Approximate values: calculated results with some random noise added.

When Mn migration by the interstitial mechanism in In2O3 (Ia-3, bixbyite, charge +3, unpaired electrons: 4) (remark: r2SCAN's barrier changed by +0.40 eV from the smaller supercell to the larger, so it may not be converged in the cell's size) is treated with approximate HSE06, the E_mig for 3D diffusion is 1.1 eV.
As for diffusion of interstitial beryllium in monoclinic hafnia (q=+2), the migration energy along [0 0 1] with approximate HSE06 comes out at about 0.91 eV.
Turning to diffusion of interstitial carbon in bixbyite yttria (q=-2), the approximate HSE06 migration energy along [0 1 0] amounts to 2.09 eV.
According to approximate HSE06, the E_mig for 3D diffusion for diffusion of interstitial platinum in 3C-silicon carbide (q=0) equals 2.14 eV.
For the E_mig for 3D diffusion of diffusion of interstitial nitrogen in CdTe (cadmium telluride) (q=0, unpaired electrons: 1) (remark: The search reached its limit of time before it had tried every likely hop, so a lower path is likelier than usual), approximate HSE06 yields 1.1 eV.
For a system consisting of Sc migration by the vacancy mechanism in Y2O3 (Ia-3, bixbyite, on Y's site, paired with a vacancy of Y, charge -3), the approximate r2SCAN E_mig for 3D diffusion is 2.91 eV.
Estimated E_mig for 3D diffusion for diffusion of interstitial carbon in rhombohedral lithium tantalate (q=+4) (remark: In r2SCAN a form with the displaced host atom further from the guest, or the host further rearranged, lies up to 0.2 eV below the lowest compact form) (approximate r2SCAN): 1.4 eV.
When vacancy-mediated zirconium diffusion on the indium sublattice in bixbyite indium(III) oxide (q=-2) is treated with approximate r2SCAN, the E_mig for 3D diffusion is 3.0 eV.
Estimated migration energy along [0 1 0] for diffusion of interstitial beryllium in ordered crystalline IGZO (q=+2) (approximate r2SCAN): about 0.70 eV.
In the approximate HSE06 description of diffusion of interstitial manganese in rutile titanium dioxide (q=+3, unpaired electrons: 4), the migration energy along [0 0 1] is about 0.5 eV.
Based on approximate HSE06, the E_mig for 3D diffusion for diffusion of interstitial gold in MgO (magnesium oxide) (q=-1) is estimated at 0.7 eV.
